Calculated results with some random noise added

C on O's site next to Sr on Hf's site in polar orthorhombic HfO2 was studied in approximate HSE06 (remark: C_O–Sr_Hf(+4) has rearranged away from the named sites; C_O–Sr_Hf(+4) may not be converged), where its ε(+4/+1) referenced to the valence band edge equals 3.02 eV.

N on O's site next to a vacancy of O in Cu2O in Pn-3m was studied in approximate HSE06 (remark: at or just beyond a band edge in HSE06), where its E(+1/0) − E_VBM equals 0.01 eV.

Within approximate HSE06, Si on Al's site next to a vacancy of Al in θ-Al2O3 (remark: the host may rearrange around Si_Al–v_Al(0)) is found to have a charge-neutral pair binding energy of 5.64 eV.

Within approximate HSE06, the Se_P-H_i pair in ZB InP is found to have an energy lowering upon pairing, Se_P(+1) + H_i(+1) → Se_P–H_i(+2) of -0.45 eV.

Aluminum replacing a silicon atom next to magnesium substituting for silicon in α-quartz SiO2 was studied in approximate HSE06 (remark: the host may rearrange around Al_Si–Mg_Si(0)), where its ε(0/-1) above the valence band maximum equals 2.81 eV.

Within approximate HSE06, S substituting for C as a nearest neighbour of the Be-on-Si substitution in 4H-SiC is found to have a pair binding energy for a Fermi level at mid-gap of 3.29 eV.

The C_O-F_O pair in monoclinic Ga2O3 was studied in approximate HSE06, where its binding energy (attraction positive) for C_O(0) + F_O(+1) → C_O–F_O(+1) equals 0.15 eV.

Within approximate r2SCAN, Pt_Co bound to a nearest-neighbour Co vacancy in fluorite-type CoSi2 is found to have a migration enthalpy (in all three dimensions) of 2.8 eV.

Within approximate HSE06, substitutional Ca on the Al sublattice next to Ge on the Al site in wurtzite AlN is found to have a neutral binding energy of 4.75 eV.

A nearest-neighbor pair of a strontium atom occupying a lanthanum site and a Sr_La substitution in rhombohedral LaAlO3 was studied in approximate HSE06, where its neutral-state association energy equals 0.17 eV.

As on Ga's site next to S on As's site in zinc-blende GaAs in F-43m was studied in approximate HSE06 (remark: at or just beyond a band edge in HSE06), where its thermodynamic +1/-1 level above the valence band equals 1.19 eV.

The B_Ge-Ga_Si pair in SiGe, ordered as zinc blende (the real alloy is random) was studied in approximate HSE06, where its pair binding energy for a Fermi level at the valence band's top equals -0.22 eV.

Within approximate HSE06, interstitial N and N at an interstitial site on neighbouring sites in wurtzite GaN is found to have a transition level above valence band (+2/+1) of 1.25 eV.

Substitutional P on the Si sublattice beside P on the Si site in beta-Si3N4 was studied in approximate HSE06 (remark: some electrons of P_Si–P_Si(-4) may be the host's own; P_Si–P_Si(-4) may not be converged), where its -2/-4 level, VBM-referenced equals 5.78 eV.

N on O's site next to a vacancy of O in cubic Sc2O3 was studied in approximate HSE06 (remark: at or just beyond a band edge in HSE06), where its transition level below conduction band (-1/-2) equals 0.25 eV.

Within approximate r2SCAN, Pt_i in charge state 0 in C (diamond-cubic) is found to have a hopping barrier for long-range diffusion (in all three dimensions) of 4.38 eV.